| Compound | Space group | Functional | Result |
|---|---|---|---|
| Tl2PbMn(NO2)6 | Fmmm, no. 69 | ML-r²SCAN | universal anisotropy index A^U 2.10 |
| Sr3CdF8 | Cmc21, no. 36 | ML-r²SCAN | elastic stiffness C44 27.5 GPa |
| Ba2ZnSb3Ge4 | P-4m2, no. 115 | ML-r²SCAN | absorption cross section per particle volume (C_abs/V) for a small sphere immersed in water, 400 to 700 nm 11.9 μm²/μm³ |
| Ba5AgFe2 | I4/mcm, no. 140 | ML-r²SCAN | P(EF) -9 % |